Q: What does ML-r2SCAN+rVV10 give for amorphous Fe56H44 at 2.671 g/cm³ (remark: a learned potential made the glass)?
A: The ΔE_form is 0.30 eV per atom.

Q: What does ML-r2SCAN meta-GGA give for Zn₂NCl (Pna2₁)?
A: The ε_s is 13.2.

Task: estimate the ML-r2SCAN meta-GGA result for TcBaO₃ (P6₃/mmc).
Answer: electron effective mass 2.36 mₑ

Q: What does ML-r2SCAN with hybrid band edges give for the a-La₀.₉Ga₀.₁O₁.₅/SiGe interface (remark: a learned potential made the glass; this method failed a lab check)?
A: The barrier height for electrons going from SiGe to La₀.₉Ga₀.₁O₁.₅ is 2.18 eV.

Q: What does ML-PBE0 give for Sn₃TiSr₄Si₄O₂₀ (P1̄)?
A: The ε_s is 13.4.

Task: estimate the ML-r2SCAN meta-GGA result for Ti₃AsN (Cmcm).
Answer: electrical resistivity at 300 K 46.4 μΩ cm

Q: What does ML-r2SCAN with HSE06's shift give for melt-quenched amorphous Zr₀.₀₅Si₀.₀₅Te₀.₉ (remark: a learned potential made the glass; this method failed a lab check)?
A: The predicted Tauc gap energy E_T is 0.59 eV.

Q: What does ML-r2SCAN meta-GGA give for the Ru_Al–Al_Ru double antisite in Al₃Ru₄Mo (Im3̄m) (charge: 0)?
A: The defect formation energy E_form of a closely spaced antisite pair is 2.18 eV.

Q: What does ML-r2SCAN meta-GGA give for La5LiSe4 (I4/m)?
A: The heat of formation is -1.82 eV per atom.

Q: What does ML-r2SCAN meta-GGA give for a-W₀.₅₇Cu₀.₃₆Hf₀.₀₇ (remark: a learned potential made the glass)?
A: The ΔE_form is 0.37 eV per atom.

Task: estimate the ML-DFT (PBEsol) result for ZrSc₉O₈ (I4/mmm).
Answer: bulk modulus B 160 GPa

Q: What does ML-r2SCAN meta-GGA give for a (101)-oriented surface of SiRu (P4/mmm)?
A: The work function φ is 5.02 eV.

Task: estimate the ML-r2SCAN+rVV10 result for a (112̄2)-oriented surface of AuTi₃Sb₅ (P6₃/mcm).
Answer: work function φ 4.43 eV

Task: estimate the ML-r2SCAN meta-GGA result for Sr2PbAl2O3 (P-1).
Answer: isotopically pure average lattice thermal conductivity at room temperature (r2SCAN, BTE) 2.31 W/(m K)

Q: What does ML-HSE06+SOC give for the In₀.₆₂₅Al₀.₀₆₂₅Ga₀.₃₁₂₅As–In₀.₇₅Ga₀.₂₅As₀.₈₇₅P₀.₁₂₅ heterointerface (substrate: InP(001)) (remark: this method failed a lab check)?
A: The barrier height for electrons going from In₀.₆₂₅Al₀.₀₆₂₅Ga₀.₃₁₂₅As to In₀.₇₅Ga₀.₂₅As₀.₈₇₅P₀.₁₂₅ is -0.05 eV.

Task: estimate the ML-r2SCAN+rVV10 with HSE06 band edges result for the Pt(100)–monolayer antimonene interface (remark: this method failed a lab check).
Answer: φ_Bn 0.99 eV

Q: What does ML-r2SCAN meta-GGA give for ZrV7Cr10Ga2 (P4/mmm)?
A: The bare plasma frequency ω_pl is 3.25 eV.

Q: What does ML-PBE0 give for the La_Zr defect in ZrGeO₄ (I4₁/amd) (remark: further charges may be stable)?
A: The (+/0) defect level above the top of the valence band is 0.57 eV.

Q: What does ML-r2SCAN+U+rVV10 give for Ga₂CaSe₄O₁₂ (P1)?
A: The hole effective mass is 6.6 mₑ.

Task: estimate the ML-r2SCAN meta-GGA result for a dilute W dopant in Sn (I4₁/amd).
Answer: ΔH_sol (elemental solute reference) 3.08 eV

Task: estimate the ML-r2SCAN meta-GGA result for a (100)-oriented surface of InLaSrO₄ (Pca2₁).
Answer: surface energy σ 0.96 J m⁻²

Task: estimate the ML-r2SCAN+rVV10 result for Sr3Au6Br8Cl16 (C2221).
Answer: heat of formation -1.05 eV per atom

Q: What does ML-r2SCAN+rVV10 with HSE06 band edges give for CaCO₃(101̄1) with a B₆O(0001) overlayer?
A: The barrier height for holes going from B₆O to CaCO₃ is 1.69 eV.

Task: estimate the ML-r2SCAN meta-GGA result for AuPdCa (Pnma).
Answer: bare plasma frequency ω_pl 4.13 eV

Q: What does ML-DD-RSH-CAM give for the Zr_Y defect in CuY₃GeSe₇ (P6₃) (remark: further charges may be stable)?
A: The (+/0) defect level above the top of the valence band is 1.83 eV.

Task: estimate the ML-r2SCAN with HSE06 band edges result for YRh deposited on InGaAs₂(001) (remark: this method failed a lab check).
Answer: φ_Bn -0.37 eV

Task: estimate the ML-r2SCAN meta-GGA result for a stack with a mixed oxide of germanium (50%) and samarium (50%) between amorphous SiO₂ and amorphous HfO₂ (remark: a learned potential made the glass; this method failed a lab check; the HfO2 is largely crystalline).
Answer: ΔVt -0.263 V

Q: What does ML-HSE06+SOC give for the Si–In₀.₁₂₅Al₀.₈₇₅As₀.₂₅Sb₀.₇₅ heterointerface (substrate: GaAs(110)) (remark: this method failed a lab check)?
A: The barrier height for electrons going from Si to In₀.₁₂₅Al₀.₈₇₅As₀.₂₅Sb₀.₇₅ is 0.07 eV.

Task: estimate the ML-HSE06 hybrid DFT result for the Br_Se defect in Sc₃YSe₆ (P2₁/m) (remark: further charges may be stable).
Answer: (+/0) defect level above the top of the valence band 1.12 eV

Q: What does ML-HSE06+SOC give for the Si₀.₀₉₃₇₅Ge₀.₉₀₆₂₅–Si₀.₄₀₆₂₅Ge₀.₅₉₃₇₅ heterointerface (substrate: Ge₀.₉Sn₀.₁(001)) (remark: this method failed a lab check)?
A: The barrier height for electrons going from Si₀.₀₉₃₇₅Ge₀.₉₀₆₂₅ to Si₀.₄₀₆₂₅Ge₀.₅₉₃₇₅ is -0.24 eV.

Q: What does ML-r2SCAN meta-GGA give for NbNd₂KO₆ (C2/m)?
A: The electron effective mass is 2.57 mₑ.

Q: What does ML-r2SCAN+rVV10 give for LaAsOSe₂ (P4/nmm)?
A: The electron effective mass is 0.136 mₑ.